Estimates, from a fitted model

Table. ML-estimated band gap E_g [eV].
AgGa5Se8: 1.9
K6Ni0.98Pb0.02O4: 1.6
PbS0.37Se0.63: 0.27
Cu2ZnSn0.47Si0.53S4: 2.1
TlCo2BiO6: 1.3
Cd2MnS3: 2.7
In0.9Ga0.1As0.6P0.4: 0.9
CsZnAlTe3: 2.4